Estimates from a network trained on simulations for real and hypothetical materials (not simulated directly):

With ML-r²SCAN, we obtain for YTaGa6 [P4/mmm] a minimum unscreened plasma energy over polarizations of 5.0 eV.
With ML-r²SCAN, we obtain for Mn3Cu2Zn4 [C2/m] a minimum unscreened plasma energy over polarizations of 4.2 eV.
Calculations on Hf5Ge2Sb2 [Cmce] with ML-r²SCAN yield a minimum unscreened plasma energy over polarizations of 2.0 eV.
With ML-r²SCAN, we obtain for Hf12Zr4GeSb7H7 [P3m1] a minimum unscreened plasma energy over polarizations of 2.2 eV.
Calculations on Mg14InSb [Amm2] with ML-r²SCAN yield a minimum unscreened plasma energy over polarizations of 4.7 eV.
With ML-r²SCAN, we obtain for SrIrInGa [R3m] a minimum unscreened plasma energy over polarizations of 2.2 eV.
Calculations on Tm8CSe4S3 [R-3m] with ML-r²SCAN yield a minimum unscreened plasma energy over polarizations of 2.6 eV.
With ML-r²SCAN, we obtain for Ag2Zn5 [Ibam] a minimum unscreened plasma energy over polarizations of 7.4 eV.
Calculations on PaB2C [Pmma] with ML-r²SCAN yield a minimum unscreened plasma energy over polarizations of 2.7 eV.
With ML-r²SCAN, we obtain for ZrAg6Zn5 [Cmmm] a minimum unscreened plasma energy over polarizations of 3.6 eV.
Calculations on SrPd2Sn2 [P-1] with ML-r2SCAN+rVV10 yield a minimum unscreened plasma energy over polarizations of 3.7 eV.
Calculations on La2Pd4ZnGa3 [P-4m2] with ML-r²SCAN yield a minimum unscreened plasma energy over polarizations of 3.2 eV.
With ML-r²SCAN, we obtain for ZrMgRh4Al2 [P4/mmm] a minimum unscreened plasma energy over polarizations of 3.2 eV.
Calculations on ZrRh3Mn2 [P6/mmm] with ML-r²SCAN yield a minimum unscreened plasma energy over polarizations of 3.0 eV.
Calculations on Sr2Ru3PdSn4 [P-4m2] with ML-r²SCAN yield a minimum unscreened plasma energy over polarizations of 2.3 eV.
Calculations on ScSi2 [Pmn21] with ML-r²SCAN yield a minimum unscreened plasma energy over polarizations of 3.1 eV.